Surrogate-model predictions for materials that may not exist (not simulated directly):

Sc2Se3 (C2/m), Mn on Sc's site, in the growth that favours it most / ML-r2SCAN with HSE06 band edges (remark: further charges may be stable) / formation energy ΔE_f with the Fermi level at the center of the bandgap 0.2 eV
Ba2CdTe3 (Pnma), Ba vacancy, in the growth that favours it most / ML-r2SCAN+rVV10 with HSE06 band edges (remark: further charges may be stable) / formation energy ΔE_f with the Fermi level at the center of the bandgap 0.7 eV
Li2TaNbS4 (P-6m2), interstitial Ni / an ML model of the study of a defect (r2SCAN, against HSE06's band edges) (remark: further charges may be stable) / defect formation enthalpy at mid-gap E_F under the growth conditions most favourable to the defect 2.2 eV
Co3 Ga1 O6 (Ia-3), H_i defect / an ML model of the study of a defect (r2SCAN, against HSE06's band edges) (remark: further charges may be stable) / defect formation enthalpy at mid-gap E_F under the growth conditions most favourable to the defect 0.9 eV